Estimates from a network trained on simulations

Formula & Functional & Remark & Formation energy [eV/atom] \\
\hline
amorphous La58Al29Si13 oxide & ML-DFT (r2SCAN) & a learned potential made the glass & -3.45 \\
non-crystalline Si$_{0.85}$Mg$_{0.09}$Ta$_{0.06}$O$_{0.99}$N$_{0.63}$ & ML-DFT (r2SCAN) & a learned potential made the glass & -2.09 \\
amorphous Sb19Ga57Te24 & ML-r2SCAN+D3 & a learned potential made the glass & -0.16 \\
non-crystalline SiO$_{2}$–La$_{2}$O$_{3}$–Sc$_{2}$O$_{3}$ (64.9 mol% SiO$_{2}$, 27.7 mol% La$_{2}$O$_{3}$, 7.4 mol% Sc$_{2}$O$_{3}$) & ML-DFT (r2SCAN) & a learned potential made the glass & -3.38 \\
non-crystalline SiO$_{2}$–MgO (96 mol% SiO$_{2}$, 4 mol% MgO) & ML-DFT (r2SCAN) & a learned potential made the glass & -2.92 \\
non-crystalline Si$_{0.65}$Ti$_{0.27}$Y$_{0.08}$O$_{0.98}$N$_{0.65}$ & ML-DFT (r2SCAN) & a learned potential made the glass & -2.21 \\
non-crystalline SrO–SiO$_{2}$–Al$_{2}$O$_{3}$ (67.8 mol% SrO, 23 mol% SiO$_{2}$, 9.3 mol% Al$_{2}$O$_{3}$) & ML-DFT (r2SCAN) & a learned potential made the glass & -3.16 \\
non-crystalline Ga$_{15}$Ge$_{12}$As$_{20}$S$_{53}$ (at.%) & ML-r2SCAN+D3 & a learned potential made the glass & -0.32 \\